Estimates, from a fitted model

For each compound: ML-estimated atomic volume [Å^3]; ML-estimated highest phonon frequency [THz]; ML-estimated coefficient of thermal conductivity [W/(m K)]
Ba5H6C2F2: 19.11 52.3 1.4
RbCa1.96Co0.04Ta3O10: 14.05 27.7 1.9
As6I5La3: 31.5 7.37 0.9
ClGdLa2O4: 17.65 16.9 2.4
Cd0.1972Mn0.2958Fe2.473O4: 10.71 20.4 5.9
Hg3Bi2(SBr4)2: 29.9 8.62 0.36
LaPt1.97S0.03: 19.52 6.58 12
Ga3RuTb [Pm-3m]: 17.42 8.03 16
BeFe3KO8Sr2: 13.34 25.3 3.4
Ti0.97Tb0.03Cl2 [Cmce]: 22.0 11.2 3.5
NiO2Rb: 16.41 21.1 3.5
FeNa2O2: 13.43 17.7 3.3
AlCl4NSe2: 28.2 32.7 1.2
CdLi2O6: 10.59 29.2 2.7
F6NiPd [R-3]: 11.83 17.5 3.9
CaGe2MgS6: 22.2 13.6 1.5